Estimates for ideal, clean interfaces

Fm-3m Cu(100) on Pm-3m TbZn(111) by surrogate r²SCAN+rVV10 -> work of separation 2.74 J/m²
LaInO3(001) with a Cr(110) overlayer by surrogate r²SCAN+rVV10 (remark: this method failed a lab check: a work of adhesion's change between two substrates) -> work of separation 2.91 J/m²
BaZnF4(110) on a CaS(100) substrate by surrogate r²SCAN+rVV10 -> work of separation 0.82 J/m²
P6/mmm ScB2(0001) on Pmmn Cu3Al(001) by surrogate r²SCAN+rVV10 -> work of separation 3.89 J/m²
Zr2InN(10-10) on a CaZnF4(112) substrate by surrogate r²SCAN+rVV10 (remark: this method failed a lab check: work of separation) -> work of separation 1.12 J/m²
MgAu(100) on a Cr(100) substrate by surrogate r²SCAN+rVV10 -> work of separation 2.72 J/m²
Os(10-11) on a PdTe(10-10) substrate by surrogate r²SCAN+rVV10 -> work of separation 2.72 J/m²
Ir(110) on a BaSrTi2O6(100) [perovskite (110)] substrate by surrogate r²SCAN+rVV10 (remark: this method failed a lab check: work of separation) -> work of separation 1.88 J/m²